# ML estimates for real and hypothetical materials

Na2CuAlP2 (space group Ibam) was studied in ML-r2SCAN+rVV10 (remark: without LO-TO splitting), where its highest Γ-point phonon frequency equals 414 cm^-1. Within ML-r2SCAN+U, Sr2NiF6 (space group I4/mmm) (remark: without LO-TO splitting) is found to have a highest Γ-point phonon frequency of 520 cm^-1. BaSr2CrMo3F17 (space group P-1) was studied in ML-r2SCAN+U (remark: without LO-TO splitting), where its highest Γ-point phonon frequency equals 603 cm^-1. Au4GeP10 (space group R3m) was studied in ML-r2SCAN (remark: without LO-TO splitting), where its highest Γ-point phonon frequency equals 494 cm^-1. Ba4AlTaO8 (space group Cmmm) was studied in ML-r2SCAN (remark: without LO-TO splitting), where its highest Γ-point phonon frequency equals 736 cm^-1. Within ML-r2SCAN+U, NiP2O7 (space group C2) (remark: without LO-TO splitting) is found to have a highest Γ-point phonon frequency of 1173 cm^-1. Within ML-r2SCAN, Be3SiGeO7 (space group P1) (remark: without LO-TO splitting) is found to have a highest Γ-point phonon frequency of 1062 cm^-1. CaZnSi2P4 (space group I-4) was studied in ML-r2SCAN (remark: without LO-TO splitting), where its highest Γ-point phonon frequency equals 490 cm^-1. Within ML-r2SCAN, ordered Mg0.5Cd0.5SiP2 (space group I-4) (remark: without LO-TO splitting) is found to have a highest Γ-point phonon frequency of 481 cm^-1. SrIrCl6 (space group P-3) was studied in ML-r2SCAN+rVV10 (remark: without LO-TO splitting), where its highest Γ-point phonon frequency equals 342 cm^-1. Cs2Cd2SnTe4 (space group C2/m) was studied in ML-r2SCAN+rVV10 (remark: without LO-TO splitting), where its highest Γ-point phonon frequency equals 163 cm^-1. Eu2Sn (space group I4/mmm) was studied in ML-r2SCAN+rVV10 (remark: without LO-TO splitting), where its highest Γ-point phonon frequency equals 135 cm^-1.